Estimated by a model fitted to DFT

{"formula": "HoRh(110) [Pm-3m]/Si(111) [Fd-3m] interface", "xc": "ML-predicted r2SCAN+rVV10", "remark": "this method failed a lab check: work of separation", "work of separation [J m-2]": 3.1}
{"formula": "VB(010) [Cmcm]/Mg3NF3(100) [Pm-3m] interface", "xc": "ML-predicted r2SCAN+rVV10", "remark": "this method failed a lab check: work of separation", "work of separation [J m-2]": 3.23}
{"formula": "C2/m NbSb2(001) on F-43m SiC(111)A", "xc": "ML-predicted r2SCAN+rVV10", "remark": "this method failed a lab check: work of separation", "work of separation [J m-2]": 3.51}
{"formula": "Si(111) [Fd-3m]/K2PtS2(011) [Immm] interface", "xc": "ML-predicted r2SCAN+rVV10", "work of separation [J m-2]": 0.82}
{"formula": "NaBr(100) [Fm-3m]/CdS(10-10) [P63mc] interface", "xc": "ML-predicted r2SCAN+rVV10", "work of separation [J m-2]": 0.3}
{"formula": "LuIr2(100) [Fd-3m]/Se(10-10) [P3121] interface", "xc": "ML-predicted r2SCAN+rVV10", "remark": "this method failed a lab check: work of separation", "work of separation [J m-2]": 3.39}
{"formula": "AlInN2(010) [Pmc21] [wurtzite (10-10)]/CaZrO3(100) [Pnma] interface", "xc": "ML-predicted r2SCAN+rVV10", "work of separation [J m-2]": 1.9}
{"formula": "P63/mmc Hf3Al3C5(0001) on C2/c BiO2(100)", "xc": "ML-predicted r2SCAN+rVV10", "remark": "this method failed a lab check: work of separation", "work of separation [J m-2]": 2.96}
{"formula": "PdCoO2(0001) [R-3m]/TiO2(101) [P42/mnm] interface", "xc": "ML-predicted r2SCAN+rVV10", "remark": "this method failed a lab check: work of separation", "work of separation [J m-2]": 2.15}
{"formula": "P4132 Ta3Al2C(100) on Im-3m Li(110)", "xc": "ML-predicted r2SCAN+rVV10", "work of separation [J m-2]": 2.29}
{"formula": "P4/mmm MnPt(110) on Pm-3m ThRh3(100)", "xc": "ML-predicted r2SCAN+rVV10", "work of separation [J m-2]": 4.57}
{"formula": "Pd4S(110) [P-421c]/V2GaC(0001) [P63/mmc] interface", "xc": "ML-predicted r2SCAN+rVV10", "work of separation [J m-2]": 4.84}
{"formula": "Fd-3m YNi2(110) on P-6m2 InSe(0001)", "xc": "ML-predicted r2SCAN+rVV10", "remark": "this method failed a lab check: work of separation", "work of separation [J m-2]": 1.43}
{"formula": "P42/mnm RuO2(110) on P42/ncm AuI(001)", "xc": "ML-predicted r2SCAN+rVV10", "remark": "this method failed a lab check: work of separation", "work of separation [J m-2]": 0.39}
{"formula": "LaCd(100) [Pm-3m]/SrN2O6(100) [Pa-3] interface", "xc": "ML-predicted r2SCAN+rVV10", "remark": "this method failed a lab check: work of separation", "work of separation [J m-2]": 5.92}
{"formula": "YGe3(010) [Cmcm]/Pd20Te7(01-12) [R-3] interface", "xc": "ML-predicted r2SCAN+rVV10", "work of separation [J m-2]": 2.93}
{"formula": "NbRu(111) [P4/mmm]/NbB2(10-11) [P6/mmm] interface", "xc": "ML-predicted r2SCAN+rVV10", "work of separation [J m-2]": 4.24}
{"formula": "Hf(10-10) [P63/mmc]/Zr9S2(001) [I41/amd] interface", "xc": "ML-predicted r2SCAN+rVV10", "work of separation [J m-2]": 3.68}
{"formula": "Im-3m Ta(110) on Pnnm FeAs2(001)", "xc": "ML-predicted r2SCAN+rVV10", "remark": "this method failed a lab check: work of separation", "work of separation [J m-2]": 3.91}
{"formula": "film of Al3Sc(111) on BiOCl(001)", "xc": "ML-predicted r2SCAN+rVV10", "remark": "this method failed a lab check: a work of adhesion's change between two substrates", "work of separation [J m-2]": 0.44}
{"formula": "Cs2SnCl6(111) [Fm-3m]/Ba4As2O(001) [I4/mmm] interface", "xc": "ML-predicted r2SCAN+rVV10", "work of separation [J m-2]": 0.77}
{"formula": "AgScSe2(0001) [P-3m1]/Ag2SiS3(10-1) [P21/c] interface", "xc": "ML-predicted r2SCAN+rVV10", "work of separation [J m-2]": 0.71}
{"formula": "ScSe(100) [Fm-3m]/AgGaSe2(101) [I-42d] interface", "xc": "ML-predicted r2SCAN+rVV10", "remark": "this method failed a lab check: work of separation", "work of separation [J m-2]": 0.85}
{"formula": "GdSb(100) [Fm-3m]/V8N(100) [P42/mnm] interface", "xc": "ML-predicted r2SCAN+rVV10", "work of separation [J m-2]": 2.89}